Estimates, from a fitted model

For each compound: ML-estimated band gap [eV]; ML-estimated formation enthalpy [eV/atom]; ML-estimated Youngs modulus [GPa]; ML-estimated Debye temperature [kelvin]
Ag$_{6}$PClO$_{5}$, 2.19 -0.91 40.1 191
ScCuS$_{0.8}$O$_{1.2}$, 2.68 -2.28 128 392
Al$_{0.97}$Fe$_{0.03}$PO$_{4}$, 6.21 -2.97 66 482
K3GaSe3, 2.82 -1.29 22.6 179
In$_{4}$GeSe$_{7}$, 1.70 -0.56 40.3 186
Ce$_{2}$SO$_{6}$, 3.45 -3.00 115 385
gadolinium yttrium copper sulfide Gd$_{0.2}$Y$_{0.8}$Cu$_{3}$S$_{3}$, 1.61 -1.05 87 302
KSi$_{2}$PO$_{3}$, 4.06 -2.31 74 433
ytterbium nickel oxide Yb$_{2}$NiO$_{4}$, 3.52 -2.96 168 375
sodium potassium oxide Na$_{1.8}$K$_{0.2}$O, 3.43 -1.43 68 456
PPbS, 0.90 -0.33 56 199
In$_{0.36}$Ga$_{0.64}$As$_{0.3}$P$_{0.7}$, 1.83 -0.44 106 345
HInS$_{2}$, 2.95 -0.52 37.6 231
sodium gallium sulfide NaGaS$_{2}$, 3.55 -1.18 39.3 265
LiHoSe2, 2.77 -1.91 68 247
Sc$_{4}$SN$_{2}$O$_{2}$, 2.65 -2.76 179 524